Surrogate-model predictions

We ran ML-predicted HSE06 on Pd on the Si sublattice immediately neighbouring B occupying one Si site in c-Si (remark: shallow levels aren't counted) and found that its +1/0 level, VBM-referenced is 0.31 eV.
When Al on Si's site next to Pd on Si's site in 4H-SiC is calculated with ML-predicted HSE06 (remark: shallow levels aren't counted), the ε(0/-1) above the valence band maximum is 0.7 eV.
When substitutional C on the Ti sublattice next to Mo in place of one Ti atom in rutile TiO2 is calculated with estimated HSE06 (remark: shallow levels aren't counted), the location of ε(+2/+1) above the valence band edge is 2.47 eV.
When a complex of In on the Zr site and an Y atom occupying a Zr site in monoclinic ZrO2 is calculated with surrogate HSE06 (remark: shallow levels aren't counted), the 0/-2 level relative to the VBM is 1.17 eV.